{"formula": "trigonal ScCoNiB₂", "sg": "P3m1, trigonal", "xc": "ML-DFT-PBEsol", "bulk modulus B [GPa]": 206}
{"formula": "V30Co3Mo25Ru2", "sg": "Cmcm", "xc": "ML-DFT-r2SCAN", "bulk modulus B [GPa]": 237}
{"formula": "monoclinic CaWF₅", "sg": "C2/c, monoclinic", "xc": "ML-r²SCAN+U", "bulk modulus B [GPa]": 72}
{"formula": "tetragonal LaAcCr₂O₈", "sg": "I4̄m2, tetragonal", "xc": "ML-r²SCAN+U", "bulk modulus B [GPa]": 111}
{"formula": "L21 Ru₂ZrSn", "xc": "ML-r²SCAN+rVV10", "bulk modulus B [GPa]": 215}
{"formula": "MgBa4Ge2Te4Se3", "sg": "P3m1", "xc": "ML-DFT-r2SCAN", "bulk modulus B [GPa]": 34.1}
{"formula": "rhombohedral Sn₅Si₃", "sg": "R3̄, rhombohedral", "xc": "ML-DFT-r2SCAN", "bulk modulus B [GPa]": 53}
{"formula": "triclinic NaPrTeS", "sg": "P1̄, triclinic", "xc": "ML-r²SCAN+rVV10", "bulk modulus B [GPa]": 39.4}